Machine-learning estimates, not calculations

baddeleyite (ZrO2), nearest-neighbor pair of substitutional Si on the O sublattice and substitutional Ga on the Zr sublattice / surrogate HSE06 (remark: shallow levels aren't counted) / transition level for +1/-1 relative to the VBM: 3.37 eV
SnO, interstitially diffusing Pt, q = 0, tetragonal / ML-estimated r2SCAN / activation energy for migration: 0.91 eV
zinc-blende AlAs, substitutional zinc on the aluminum sublattice beside a chlorine atom occupying an arsenic site / ML-predicted HSE06 / binding energy (positive if they attract) (Cl_As(+1) + Zn_Al(-1) → Cl_As–Zn_Al(0)): 0.81 eV
GaN, Ag interstitial carrying total charge +2, wurtzite / ML-HSE06 / migration barrier: 0.88 eV
α-quartz SiO2 (P3221), Ca substituting for Si paired with substitutional Ge on the Si sublattice / estimated HSE06 / neutral-state association energy: 0.44 eV
germanium, missing germanium atom paired with a manganese interstitial / ML-HSE06 / binding energy (positive if they attract) (between neutral defects): 2.86 eV
diamond cubic Si (Fd-3m), nearest-neighbour configuration of interstitial Ni and the Si interstitial / ML-HSE06 / binding energy (positive if they attract) (Ni_i(0) + Si_i(+2) → Ni_i–Si_i(+2)): 0.45 eV
bixbyite In2O3, extra Mn atom between lattice sites immediately neighbouring a single Mn atom replacing In / ML-estimated HSE06 / binding energy (positive if they attract) (Fermi level at the host's own trapped hole's level): -1.31 eV
β-Ga2O3, interstitial Co atoms [+2] / estimated HSE06 / long-range migration barrier: 0.37 eV
zinc-blende GaAs, potassium atom at an interstitial site beside a Zr_Ga substitution / ML-estimated HSE06 / binding energy, neutral complex from neutral partners: -0.03 eV
bulk 2H-MoS2, Sb on the Mo sublattice and a single Fe interstitial on neighbouring sites / surrogate HSE06 / binding energy for Sb_Mo(-1) + Fe_i(+2) → Sb_Mo–Fe_i(+1): 0.96 eV
CaF2 (Fm-3m), nearest-neighbour pair of one Ca atom in an interstitial position and substitutional As on the Ca site / ML-estimated HSE06 (remark: shallow levels aren't counted) / transition level above valence band (-1/-2): 8.49 eV
monoclinic HfO2 (P21/c), W_Hf substitutional defect adjacent to the Se_O substitutional defect / ML-HSE06 (remark: shallow levels aren't counted) / transition level above valence band (+2/+1): 2.82 eV
InGaZnO4 (P2/m), V_In-V_Zn pair, an ordered alloy / estimated HSE06 (remark: shallow levels aren't counted) / transition level above valence band (-4/-5): 2.47 eV
wurtzite AlN (P63mc), Sn substituting for Al paired with a missing N atom / ML-predicted HSE06 / binding energy (positive if they attract) (between neutral defects): 3.15 eV
diamond (C), S occupying one C site and an extra K atom between lattice sites on neighbouring sites / surrogate HSE06 / binding energy (positive if they attract) (between neutral defects): 2.55 eV